Properties predicted by machine learning (not simulated directly)

| Formula | Theory | Density [g/cm³] |
|---|---|---|
| amorphous In<sub>0.73</sub>Sr<sub>0.27</sub>O<sub>1.36</sub> | an ML model of a learned potential | 4.70 |
| amorphous Al<sub>0.89</sub>Ta<sub>0.11</sub>O<sub>1.61</sub> | an ML model of a learned potential | 3.76 |
| amorphous Ta<sub>0.57</sub>Si<sub>0.26</sub>Al<sub>0.13</sub>Sr<sub>0.04</sub>O<sub>2.18</sub> | an ML model of a learned potential | 5.15 |
| amorphous Si63Ta37 oxynitride with 22% N | an ML model of a learned potential | 4.36 |
| amorphous Ge23Sb14Se63 | an ML model of a learned potential | 4.44 |
| amorphous silicon yttrium aluminum oxynitride (Y/(Si+Y+Al) = 0.44, Al/(Si+Y+Al) = 0.09, N/(N+O) = 0.23) | an ML model of a learned potential | 3.93 |
| amorphous Te<sub>0.42</sub>Ge<sub>0.28</sub>Se<sub>0.16</sub>Si<sub>0.14</sub> | an ML model of a learned potential | 4.62 |
| amorphous Si88Mg12 oxynitride with 24% N | an ML model of a learned potential | 2.52 |
| amorphous silicon strontium oxynitride (Sr/(Si+Sr) = 0.07, N/(N+O) = 0.35) | an ML model of a learned potential | 2.73 |
| amorphous Si41Mg37Ta22 oxide | an ML model of a learned potential | 4.00 |
| amorphous S<sub>0.35</sub>Se<sub>0.32</sub>Sb<sub>0.23</sub>Ge<sub>0.1</sub> | an ML model of a learned potential | 4.09 |
| amorphous Ge<sub>0.38</sub>C<sub>0.32</sub>S<sub>0.3</sub> | an ML model of a learned potential | 3.67 |
| amorphous Sb95La5 oxynitride with 20% N | an ML model of a learned potential | 5.11 |
| amorphous silicon yttrium titanium oxynitride (Y/(Si+Y+Ti) = 0.23, Ti/(Si+Y+Ti) = 0.03, N/(N+O) = 0.12) | an ML model of a learned potential | 3.05 |
| amorphous silicon yttrium oxynitride (Y/(Si+Y) = 0.08, N/(N+O) = 0.09) | an ML model of a learned potential | 2.50 |
| amorphous Si48Y28La17Mg7 oxide | an ML model of a learned potential | 4.03 |
| amorphous Ti<sub>0.48</sub>Mg<sub>0.31</sub>Ta<sub>0.21</sub>O<sub>1.79</sub> | an ML model of a learned potential | 4.99 |
| amorphous Se<sub>0.67</sub>As<sub>0.24</sub>S<sub>0.06</sub>Ge<sub>0.03</sub> | an ML model of a learned potential | 4.06 |
| amorphous Ti59Sb35Y6 oxynitride with 22% N | an ML model of a learned potential | 4.85 |
| amorphous silicon tantalum aluminum oxynitride (Ta/(Si+Ta+Al) = 0.24, Al/(Si+Ta+Al) = 0.08, N/(N+O) = 0.3) | an ML model of a learned potential | 3.94 |
| amorphous S<sub>0.73</sub>Al<sub>0.27</sub> | an ML model of a learned potential | 2.19 |
| amorphous Si<sub>0.49</sub>Sr<sub>0.32</sub>Y<sub>0.13</sub>Ti<sub>0.06</sub>O<sub>1.62</sub> | an ML model of a learned potential | 3.53 |
| amorphous S<sub>0.4</sub>Si<sub>0.35</sub>Se<sub>0.2</sub>Ga<sub>0.05</sub> | an ML model of a learned potential | 2.31 |
| amorphous Se<sub>0.68</sub>Ge<sub>0.17</sub>S<sub>0.15</sub> | an ML model of a learned potential | 3.67 |
| amorphous Se<sub>0.39</sub>S<sub>0.39</sub>Sb<sub>0.22</sub> | an ML model of a learned potential | 4.06 |
| amorphous Te<sub>0.6</sub>Sb<sub>0.16</sub>Cu<sub>0.16</sub>S<sub>0.08</sub> | an ML model of a learned potential | 5.56 |
| amorphous Ta38Si30Sc24Ti8 oxynitride with 25% N | an ML model of a learned potential | 5.21 |
| amorphous Mg<sub>0.6</sub>Al<sub>0.35</sub>Ta<sub>0.05</sub>O<sub>1.25</sub> | an ML model of a learned potential | 3.39 |
| amorphous Ge<sub>0.51</sub>As<sub>0.37</sub>Te<sub>0.12</sub> | an ML model of a learned potential | 5.00 |
| amorphous S<sub>0.62</sub>Ge<sub>0.3</sub>Si<sub>0.08</sub> | an ML model of a learned potential | 2.66 |
| amorphous S<sub>0.84</sub>Ge<sub>0.08</sub>As<sub>0.08</sub> | an ML model of a learned potential | 2.26 |
| amorphous S<sub>0.49</sub>Ge<sub>0.38</sub>Te<sub>0.08</sub>Sb<sub>0.05</sub> | an ML model of a learned potential | 3.68 |